Estimated by a model fitted to DFT

| crystal | theory | remark | work of separation [J/m²] |
|---|---|---|---|
| bcc Mo(110) with a trigonal Sb<sub>2</sub>Te(0001) overlayer | estimated r2SCAN+rVV10 | - | 2 |
| PbFCl-type LaSF(001) with a tetragonal TiAl(101) overlayer | estimated r2SCAN+rVV10 | this method failed a lab check: work of separation | 1.4 |
| cubic FeNi<sub>3</sub>(100) with a monoclinic Ir<sub>4</sub>Si<sub>5</sub>(001) overlayer | estimated r2SCAN+rVV10 | - | 4.3 |
| monoclinic ZrSe<sub>3</sub>(101) with a bcc W(111) overlayer | estimated r2SCAN+rVV10 | this method failed a lab check: work of separation | 2.6 |
| Im-3m Mo(110) on F-43m CdSe(100) | estimated r2SCAN+rVV10 | this method failed a lab check: work of separation | 2.4 |
| cubic BaZrO<sub>3</sub>(110) with a tetragonal CdSnAs<sub>2</sub>(110) overlayer | estimated r2SCAN+rVV10 | - | 1.1 |
| pyroxene-type BiGaO<sub>3</sub>(001) with a tetragonal MoO<sub>2</sub>(101) overlayer | estimated r2SCAN+rVV10 | this method failed a lab check: work of separation | 1.7 |
| tetragonal BiOCl(001) with a L12 Ni<sub>3</sub>Si(100) overlayer | estimated r2SCAN+rVV10 | this method failed a lab check: work of separation | 0.9 |
| I4/mmm Pa(110) on I-43d Y2C3(100) | estimated r2SCAN+rVV10 | - | 3.5 |
| cubic ZnSe(100) with a tetragonal YSi<sub>2</sub>(001) overlayer | estimated r2SCAN+rVV10 | this method failed a lab check: work of separation | 1.1 |
| half-Heusler YPtSb(110) with a cubic DyH<sub>2</sub>(111) overlayer | estimated r2SCAN+rVV10 | this method failed a lab check: work of separation | 1.7 |
| Fe(110)/CuAl2-type Mo<sub>2</sub>B(101) stack | estimated r2SCAN+rVV10 | this method has passed no lab check, and failed one on pairs that react | 4.7 |
| Pm-3m ThRh3(110) on P21/m TiS3(001) | estimated r2SCAN+rVV10 | this method failed a lab check: work of separation | 2.2 |
| orthorhombic BeSiN<sub>2</sub>(100) with a tetragonal Ta<sub>2</sub>Se(001) overlayer | estimated r2SCAN+rVV10 | this method failed a lab check: work of separation | 0.6 |
| hexagonal SrCuAs(10-10) with a rock-salt NiO(100) overlayer | estimated r2SCAN+rVV10 | - | 1 |
| rhombohedral LiCoO2(0001) deposited on α-SnWO4(010) | estimated r2SCAN+rVV10 | - | 1.1 |
| Os(0001)/K2NiF4-type Sr<sub>2</sub>TiO<sub>4</sub>(001) stack | estimated r2SCAN+rVV10 | this method failed a lab check: a work of adhesion's change between two substrates | 0.8 |
| Re(0001) on MgTiO3(0001) (ilmenite structure) | estimated r2SCAN+rVV10 | this method failed a lab check: a work of adhesion's change between two substrates | 0.9 |
| CrB-type TaB(111) with an orthorhombic PtGe(101) overlayer | estimated r2SCAN+rVV10 | - | 3.4 |
| orthorhombic BaGeO<sub>3</sub>(001) with an orthorhombic BaPd(010) overlayer | estimated r2SCAN+rVV10 | this method failed a lab check: work of separation | 0.8 |
| orthorhombic HfGeTe<sub>4</sub>(010) with a defect chalcopyrite ZnIn<sub>2</sub>Se<sub>4</sub>(100) overlayer | estimated r2SCAN+rVV10 | - | 0.2 |
| tetragonal CuBSe<sub>2</sub>(103) with an orthorhombic NiSi(001) overlayer | estimated r2SCAN+rVV10 | this method failed a lab check: work of separation | 1.5 |
| hexagonal Na<sub>3</sub>As(10-10) with an α2-Ti<sub>3</sub>Al(0001) overlayer | estimated r2SCAN+rVV10 | this method failed a lab check: work of separation | 1.3 |
| orthorhombic CaAg(010) with a cubic YH<sub>2</sub>(110) overlayer | estimated r2SCAN+rVV10 | - | 1.5 |